# ML estimates for known or invented materials (not simulated directly)

a-Al2O3–largely disordered Zr3Al interface by ML-r2SCAN (remark: a learned potential made the glass) → unrelaxed work of adhesion 3.5 J/m^2
a-HfO2–AlTa interface by ML-r2SCAN (remark: a learned potential made the glass) → unrelaxed work of adhesion 2.2 J/m^2
a-HfO2–CoLa interface, with 2 O/nm² at the interface by ML-r2SCAN (remark: a learned potential made the glass) → unrelaxed work of adhesion 2.9 J/m^2
a-HfO2–crystalline Ca3HfN4 interface by ML-r2SCAN (remark: a learned potential made the glass) → unrelaxed work of adhesion 3.0 J/m^2
MnV on amorphous ZrO2 by ML-r2SCAN (remark: a learned potential made the glass) → unrelaxed work of adhesion 3.5 J/m^2
Ba3Rh on amorphous ZrO2 with 4.5 O/nm² between them by ML-r2SCAN (remark: a learned potential made the glass) → unrelaxed work of adhesion 2.9 J/m^2
WRu on amorphous HfO2 with 7 O/nm² between them by ML-r2SCAN (remark: a learned potential made the glass) → unrelaxed work of adhesion 2.5 J/m^2
crystalline PdRe on amorphous HfO2 by ML-r2SCAN (remark: a learned potential made the glass) → unrelaxed work of adhesion 1.9 J/m^2
AlRe on amorphous HfO2 by ML-r2SCAN (remark: a learned potential made the glass) → unrelaxed work of adhesion 2.4 J/m^2
a-ZrO2–Ir3W interface, with 2 O/nm² at the interface by ML-r2SCAN (remark: a learned potential made the glass) → unrelaxed work of adhesion 2.7 J/m^2
a-HfO2–crystalline Mg3YC4 interface by ML-r2SCAN (remark: a learned potential made the glass) → unrelaxed work of adhesion 2.7 J/m^2
a-Al2O3–crystalline IrRu interface by ML-r2SCAN (remark: a learned potential made the glass) → unrelaxed work of adhesion 1.3 J/m^2
a-SiO2–MnSi interface by ML-r2SCAN (remark: a learned potential made the glass) → unrelaxed work of adhesion 0.4 J/m^2
a-HfO2–crystalline Ru3Mo interface by ML-r2SCAN (remark: a learned potential made the glass) → unrelaxed work of adhesion 2.0 J/m^2
Sc3Pt on amorphous HfSiO4 by ML-r2SCAN (remark: a learned potential made the glass) → unrelaxed work of adhesion 3.0 J/m^2
BiCr on amorphous SiO2 by ML-r2SCAN (remark: a learned potential made the glass) → unrelaxed work of adhesion 0.0 J/m^2
a-ZrO2–Al3Co interface by ML-r2SCAN (remark: a learned potential made the glass) → unrelaxed work of adhesion 1.9 J/m^2
a-Al2O3–CdGa interface by ML-r2SCAN (remark: a learned potential made the glass) → unrelaxed work of adhesion 0.6 J/m^2
Re3Al on amorphous Al2O3 with 2 O/nm² between them by ML-r2SCAN (remark: a learned potential made the glass) → unrelaxed work of adhesion 2.2 J/m^2
a-ZrO2–largely disordered MgSr interface, with 4.5 O/nm² at the interface by ML-r2SCAN (remark: a learned potential made the glass) → unrelaxed work of adhesion 3.7 J/m^2
a-ZrO2–MoLa interface, with 4.5 O/nm² at the interface by ML-r2SCAN (remark: a learned potential made the glass) → unrelaxed work of adhesion 3.6 J/m^2
a-Al2O3–SiTi interface, with 4.5 O/nm² at the interface by ML-r2SCAN (remark: a learned potential made the glass) → unrelaxed work of adhesion 2.5 J/m^2
a-SiO2–Au3Ni interface by ML-r2SCAN (remark: a learned potential made the glass) → unrelaxed work of adhesion 0.1 J/m^2
a-SiO2–Pt3Ca interface by ML-r2SCAN (remark: a learned potential made the glass) → unrelaxed work of adhesion 1.2 J/m^2
a-HfO2–crystalline Zr3SiC4 interface, with 2 O/nm² at the interface by ML-r2SCAN (remark: a learned potential made the glass) → unrelaxed work of adhesion 3.5 J/m^2
a-Al2O3–Sn3Ti interface by ML-r2SCAN (remark: a learned potential made the glass) → unrelaxed work of adhesion 0.6 J/m^2
a-ZrO2–crystalline HfNbC2 interface by ML-r2SCAN (remark: a learned potential made the glass) → unrelaxed work of adhesion 2.0 J/m^2
a-HfO2–NbTa interface, with 4.5 O/nm² at the interface by ML-r2SCAN (remark: a learned potential made the glass) → unrelaxed work of adhesion 3.3 J/m^2
crystalline TaZrC2 on amorphous HfSiO4 by ML-r2SCAN (remark: a learned potential made the glass) → unrelaxed work of adhesion 1.3 J/m^2
a-HfO2–Y3Mo interface by ML-r2SCAN (remark: a learned potential made the glass) → unrelaxed work of adhesion 3.6 J/m^2
a-ZrO2–Lu3Ni interface by ML-r2SCAN (remark: a learned potential made the glass) → unrelaxed work of adhesion 4.6 J/m^2
a-HfO2–Sc3Hf interface, with 4.5 O/nm² at the interface by ML-r2SCAN (remark: a learned potential made the glass) → unrelaxed work of adhesion 3.9 J/m^2